Estimated by a model fitted to DFT

compound	theory	remark	work of separation W_sep [J m⁻²]
rhombohedral PdCoO2(0001) on a cubic BeSe(111)A substrate	surrogate r²SCAN+rVV10	this method failed a lab check: work of separation	2.45
monoclinic CoGe(100) on a rock-salt TbN(100) substrate	surrogate r²SCAN+rVV10	this method failed a lab check: work of separation	1.85
tetragonal CuInSe2(101) on a trigonal MgAl2C2(0001) substrate	surrogate r²SCAN+rVV10	-	0.88
I4/mcm Zr2Si(101) on Im-3m Mo(100)	surrogate r²SCAN+rVV10	-	4.7
P4/mmm PdHg(101) on I4/mcm Ta2Ni(110)	surrogate r²SCAN+rVV10	-	3.64
tetragonal SrNb4O6(001) on a cubic PbS(110) substrate	surrogate r²SCAN+rVV10	this method failed a lab check: work of separation	0.93
cubic ZrB12(111) on a B27-TiB(001) substrate	surrogate r²SCAN+rVV10	-	5.03
Pnma NiSi(111) on Cmcm CrB(010)	surrogate r²SCAN+rVV10	-	4.35
tetragonal ZrO2(100) on a cubic CdS(110) substrate	surrogate r²SCAN+rVV10	-	0.7
P2/c Lu2WO6(001) on Fm-3m CaF2(110)	surrogate r²SCAN+rVV10	-	1.81
monoclinic TaSe3(001) on a 1T'-MoTe2(001) substrate	surrogate r²SCAN+rVV10	-	0.32
orthorhombic PbBi2S4(001) on a tetragonal CuInSe2(110) substrate	surrogate r²SCAN+rVV10	-	0.45
MAX-phase Zr2InN(0001) on a tetragonal NdOBr(001) substrate	surrogate r²SCAN+rVV10	this method failed a lab check: work of separation	0.85
rhombohedral Sb(0001) on a C15 ZrW2(100) substrate	surrogate r²SCAN+rVV10	-	2.79
hexagonal Nb4AlC3(0001) on an orthorhombic YGe(001) substrate	surrogate r²SCAN+rVV10	-	2.78
bcc Mo(110) on an orthorhombic Ca2Si(001) substrate	surrogate r²SCAN+rVV10	this method failed a lab check: work of separation	2.3